Machine-learning estimates, not calculations

Q: What does ML-r²SCAN+rVV10 give for the cubic MgAu(100)/cubic AgSbF₆(100) interface (remark: this method failed a lab check: work of separation)?
A: The work of separation is 4.02 J/m².

Task: estimate the ML-r²SCAN+rVV10 result for the B2 ErMg(111)/tetragonal Sr₂TiO₄(001) interface (remark: this method failed a lab check: work of separation).
Answer: work of separation 1.78 J/m²